Machine-learning estimates, not calculations

Crystal & Space group & Case & Functional & Remark & Result \\
\hline
orthorhombic Si2N2O & - & complex of a Hf atom occupying a Si site and a F_i interstitial & ML-estimated HSE06 & - & binding energy with the Fermi level at mid-gap 1.04 eV \\
Al2O3 & C2/m & P_Al–V_Al complex with charge -1, θ-phase & estimated r2SCAN & - & activation energy for migration 3.59 eV \\
polar orthorhombic HfO2 & - & B on Hf's site next to Ti on Hf's site & ML-HSE06 & - & pair binding energy (B_Hf(+2) + Ti_Hf(0) → B_Hf–Ti_Hf(+2)) 0.54 eV \\
3C-SiC & - & Mo_Si bound to a nearest-neighbour Si vacancy [0] & surrogate HSE06 & - & activation energy for migration 5.52 eV \\
bixbyite In2O3 & Ia-3 & complex of the Fe-on-In substitution and Al on the In sublattice at nearest-neighbour separation & surrogate HSE06 & - & reaction energy gain for Al_In(0) + Fe_In(0) → Al_In–Fe_In(0) -0.01 eV \\
wurtzite GaN & - & Nb on the Ga site next to a Ga vacancy & ML-HSE06 & - & binding energy evaluated at the valence band's top 0.16 eV \\
InGaZnO4 & P2/m & complex of a single W atom replacing Zn and Lu occupying one Ga site at nearest-neighbour separation, an ordered alloy & surrogate HSE06 & shallow levels aren't counted & ε(+2/+1) above the valence band maximum 2.7 eV \\
BN & F-43m & F on N's site next to interstitial Cu & estimated HSE06 & - & binding energy (positive if they attract) (F_N(0) + Cu_i(-1) → F_N–Cu_i(-1)) 2.96 eV \\
monoclinic ZrO2 & P21/c & Zr at an interstitial site next to the Ga-on-Zr substitution & ML-HSE06 & - & energy lowering upon pairing, Ga_Zr(-1) + Zr_i(+1) → Ga_Zr–Zr_i(0) 1.39 eV \\
zinc-blende AlAs & - & Lu interstitial carrying total charge +1 & ML-predicted r2SCAN & - & migration barrier 1.7 eV \\
argutite (GeO2) & - & nearest-neighbor pair of a fluorine atom at an interstitial site and tin in place of one germanium atom & ML-predicted HSE06 & shallow levels aren't counted & transition level above valence band (0/-1) 1.03 eV \\
2H-WSe2 & P63/mmc & Ba on W's site next to interstitial Co & ML-estimated HSE06 & - & neutral complex dissociation energy 1.57 eV \\
diamond cubic Si & Fd-3m & complex of one Si atom in an interstitial position and H at an interstitial site at nearest-neighbour separation & estimated HSE06 & - & binding energy (Fermi level at mid-gap) 2.35 eV \\
zinc-blende SiGe & - & B on Si's site next to interstitial Ni, an ordered alloy & ML-predicted HSE06 & - & Fermi-level-dependent binding energy at mid-gap 0.19 eV \\
rutile (TiO2) & - & interstitial C with Hf substituting for Ti as its nearest neighbour & ML-estimated HSE06 & shallow levels aren't counted & +1/0 level, VBM-referenced 2.66 eV \\
fluorite CaF2 & - & Ga on F's site next to Mg on Ca's site & surrogate HSE06 & - & complex binding energy for total charge +2 1.08 eV \\
wurtzite AlN & - & Be-on-Al substitution adjacent to Sc occupying one Al site & estimated HSE06 & shallow levels aren't counted & ε(0/-1) − E_V 1.04 eV \\
zinc-blende InP & - & interstitially diffusing He, q = +2 & ML-HSE06 & - & activation energy for migration 1.1 eV \\
cubic Y2O3 & Ia-3 & Ca-on-Y substitution as a nearest neighbour of a single Cl atom replacing O & ML-HSE06 & - & binding energy with pair and constituents neutral 5.17 eV \\
ceria (CeO2) & - & As on Ce's site next to a vacancy of O & ML-predicted HSE06 & shallow levels aren't counted & ε(+3/+1) above the valence band maximum 2.3 eV \\
diamond & - & 1NN complex of a single K interstitial with Be on the C sublattice & ML-estimated HSE06 & shallow levels aren't counted & transition level above valence band (+1/0) 0.87 eV \\
β-Ga2O3 & - & N replacing an O atom beside substitutional C on the O sublattice & ML-HSE06 & - & binding energy of the +4 complex 1.74 eV \\
alpha-quartz SiO2 & P3221 & Ga substituting for Si as a nearest neighbour of substitutional Nb on the Si site & ML-predicted HSE06 & shallow levels aren't counted & position of the 0/-1 level above the VBM 5.66 eV \\
rhombohedral YOF & - & W on Y moving with a neighbouring V_Y in charge state 0 & ML-r2SCAN & - & long-range migration barrier 3.6 eV \\
HfZrO4 & Pc & Na at a Zr site paired with a vacant O site, an ordered alloy & ML-predicted HSE06 & - & association energy for Na_Zr(0) + v_O(+2) → Na_Zr–v_O(+2) 1.08 eV \\
B4 ZnO & - & V_Zn vacancy next to an extra, interstitial Li atom & surrogate HSE06 & shallow levels aren't counted & thermodynamic charge transition level (0/-1) from the valence band 0.41 eV \\